Estimates for ideal, clean interfaces

With surrogate r2SCAN+rVV10, we obtain for P4/nmm SrHCl(001) on P63/mmc LiNbO2(0001) a separation work of 0.26 J m⁻².

With surrogate r2SCAN+rVV10, we obtain for a film of orthorhombic SrNbO3(101) on CsCl-type ThTe(110) a separation work of 1.99 J m⁻².

With surrogate r2SCAN+rVV10, we obtain for the Tl(0001)/YTaO4(−111) (M′-fergusonite structure) interface (remark: this method failed a lab check: a work of adhesion's change between two substrates) an ideal work of separation (W_sep) of 0.44 J m⁻².

Calculations on a film of orthorhombic ScSi(111) on tetragonal Ni3P(110) with surrogate r2SCAN+rVV10 yield a separation work of 2.71 J m⁻².

With surrogate r2SCAN+rVV10, we obtain for P63/mmc Ti2AlC(0001) on P2/c LuTaO4(010) (remark: this method failed a lab check: work of separation) a separation work of 2.06 J m⁻².

Calculations on a film of hexagonal NbSi2(10-10) on hexagonal Pt2Ge(10-10) with surrogate r2SCAN+rVV10 yield a separation work of 3.91 J m⁻².

Calculations on a film of cubic MgRh2O4(100) on cubic GaSb(100) with surrogate r2SCAN+rVV10 yield a separation work of 2.88 J m⁻².

With surrogate r2SCAN+rVV10, we obtain for a film of rock-salt LiI(100) on cubic CsBr(110) a separation work of 0.3 J m⁻².

With surrogate r2SCAN+rVV10, we obtain for a film of MoSi2-type TaNi2(110) on trigonal Ti3O(0001) a separation work of 4.71 J m⁻².

Calculations on a film of bcc Ta(100) on α-BiNbO4(110) with surrogate r2SCAN+rVV10 (remark: this method failed a lab check: work of separation) yield a separation work of 3.27 J m⁻².

Calculations on a film of NaCl-type ThGe(100) on wurtz-stannite Cu2ZnSiS4(010) with surrogate r2SCAN+rVV10 (remark: this method failed a lab check: work of separation) yield a separation work of 0.99 J m⁻².

Calculations on a film of C49 ZrSi2(021) on tetragonal SrGa4(101) with surrogate r2SCAN+rVV10 yield a separation work of 1.79 J m⁻².